ML estimates

| formula | space group | functional | remark | result |
|---|---|---|---|---|
| Cs$_{2}$AgNbS$_{4}$ (111) surface | No. 70 | ML-r2SCAN+rVV10 | - | γ$_{surf}$ 0.23 J m⁻² |
| interface of LaLuO$_{3}$ with Ba$_{0.5}$Sr$_{0.5}$Hf$_{0.25}$Ti$_{0.75}$O$_{3}$ grown on BaSnO$_{3}$(001) | - | an ML model of a dielectric-dependent hybrid with spin–orbit coupling | this method failed a lab check | ΔE$_{v}$ (LaLuO$_{3}$ relative to Ba$_{0.5}$Sr$_{0.5}$Hf$_{0.25}$Ti$_{0.75}$O$_{3}$) 0.09 eV |